At the ML model of a dielectric-dependent hybrid + SOC level, NaSbO3/LaAl0.5Sc0.5O3 on BiAl0.75Ga0.25O3(001) (remark: this method failed a lab check) shows an Ec(second layer) - Ec(first layer) of 3.29 eV.
According to an ML model of a dielectric-dependent hybrid + SOC, the KTaO3/YLuO3 heterojunction (substrate: Ca0.5Pb0.5Sn0.5Ti0.5O3(001)) (remark: this method failed a lab check) has an Ec(second layer) - Ec(first layer) of 3.19 eV.
According to an ML model of a dielectric-dependent hybrid + SOC, the SrRuO3/Ba0.5Sr0.5HfO3 heterojunction (substrate: PbSnO3(001)) (remark: this method failed a lab check) has an Ec(second layer) - Ec(first layer) of 1.93 eV.
At the ML model of a dielectric-dependent hybrid + SOC level, the LaYO3/LaAl0.25Sc0.75O3 heterojunction (substrate: GdScO3(001)) (remark: this method failed a lab check) shows an Ec(second layer) - Ec(first layer) of -0.59 eV.
According to an ML model of a dielectric-dependent hybrid + SOC, the CaSn0.75Ge0.25O3/LaAl0.75Lu0.25O3 heterojunction (substrate: NdScO3(001)) (remark: this method failed a lab check) has an Ec(second layer) - Ec(first layer) of 2.43 eV.
According to an ML model of a dielectric-dependent hybrid + SOC, the La0.5Y0.5Al0.25In0.75O3/Ba0.5Sr0.5Zr0.25Ti0.75O3 heterojunction (substrate: KTaO3(001)) (remark: this method failed a lab check) has an Ec(second layer) - Ec(first layer) of -1.78 eV.
At the ML model of a dielectric-dependent hybrid + SOC level, the LaIn0.25Lu0.75O3/LaScO3 heterojunction (substrate: PbSn0.5Ti0.5O3(001)) (remark: this method failed a lab check) shows an Ec(second layer) - Ec(first layer) of -0.33 eV.
At the ML model of a dielectric-dependent hybrid + SOC level, the K0.5Ag0.5Nb0.75Sb0.25O3/Sr0.5Pb0.5TiO3 heterojunction (substrate: KTaO3(001)) (remark: this method failed a lab check) shows an Ec(second layer) - Ec(first layer) of 0.52 eV.
At the ML model of a dielectric-dependent hybrid + SOC level, the β-Al0.75In0.5Ga0.75O3/β-AlIn0.25Ga0.75O3 heterojunction (substrate: β-Ga2O3(−201)) (remark: this method failed a lab check) shows an Ec(second layer) - Ec(first layer) of 0.43 eV.
At the ML model of a dielectric-dependent hybrid + SOC level, PbSn0.5Ti0.5O3/Sr0.5Pb0.5ZrO3 on PbHfO3(001) (remark: this method failed a lab check) shows an Ec(second layer) - Ec(first layer) of 1.30 eV.
At the ML model of a dielectric-dependent hybrid + SOC level, the β-In0.25Ga1.75O3/β-In0.5Ga1.5O3 heterojunction (substrate: β-Al0.25In0.25Ga1.5O3(−201)) (remark: this method failed a lab check) shows an Ec(second layer) - Ec(first layer) of -0.08 eV.
According to an ML model of a dielectric-dependent hybrid + SOC, the Ba0.5Pb0.5SnO3/SrZr0.5Hf0.5O3 heterojunction (substrate: LaLuO3(001)) (remark: this method failed a lab check) has an Ec(second layer) - Ec(first layer) of 2.85 eV.
At the ML model of a dielectric-dependent hybrid + SOC level, YAl0.25Lu0.75O3/SrTiO3 on KTaO3(001) (remark: this method failed a lab check) shows an Ec(second layer) - Ec(first layer) of -2.98 eV.
At the ML model of a dielectric-dependent hybrid + SOC level, the YScO3/PbZr0.5Ge0.5O3 heterojunction (substrate: Ba0.5Ca0.5TiO3(001)) (remark: this method failed a lab check) shows an Ec(second layer) - Ec(first layer) of -2.84 eV.
At the ML model of a dielectric-dependent hybrid + SOC level, the β-Al0.75Ga1.25O3/β-Al1.5Ga0.5O3 heterojunction (substrate: β-Al1.5In0.5O3(−201)) (remark: this method failed a lab check) shows an Ec(second layer) - Ec(first layer) of 0.63 eV.
At the ML model of a dielectric-dependent hybrid + SOC level, β-Sc0.5Ga1.5O3/β-Al0.75In0.25GaO3 on β-Al0.75Ga1.25O3(001) (remark: this method failed a lab check) shows an Ec(second layer) - Ec(first layer) of -0.07 eV.